# Neural-network predictions for known or invented materials

[ML-r2SCAN+U] CaCuH3BP2O10 [#15]: Young's modulus = 102 GPa